Machine-learning estimates, not calculations

When cubic YSe (100) deposited on cubic Si (100) is calculated with ML-estimated r2SCAN+rVV10 (remark: this method failed a lab check: work of separation), the work of separation is 1.7 J/m².

We ran ML-estimated r2SCAN+rVV10 on L12 Ni<sub>3</sub>Si (110) deposited on cubic BN (110) (remark: this method failed a lab check: work of separation) and found that its work of separation is 2.66 J/m².

We ran ML-estimated r2SCAN+rVV10 on CsCl-type ThTe (110) deposited on hexagonal NbSe<sub>2</sub> (0001) and found that its work of separation is 1.84 J/m².

When wurtzite-stannite Cu<sub>2</sub>ZnSiS<sub>4</sub> (010) deposited on wurtz-stannite Cu<sub>2</sub>HgSiS<sub>4</sub> (010) is calculated with ML-estimated r2SCAN+rVV10, the work of separation is 0.71 J/m².

We ran ML-estimated r2SCAN+rVV10 on P4/mmm BaNb4O6(100) on P4/nmm AcOCl(001) (remark: this method failed a lab check: work of separation) and found that its work of separation is 0.72 J/m².

We ran ML-estimated r2SCAN+rVV10 on Imm2 Cu2GeTe3(101) on P63/mmc SrAgP(0001) (remark: this method failed a lab check: work of separation) and found that its work of separation is 1.03 J/m².

When TaN (10-11) (P-62m) deposited on cubic LaN (100) is calculated with ML-estimated r2SCAN+rVV10 (remark: this method failed a lab check: work of separation), the work of separation is 1.95 J/m².

We ran ML-estimated r2SCAN+rVV10 on cubic HoTl (100) deposited on hexagonal FeSn (0001) and found that its work of separation is 3.07 J/m².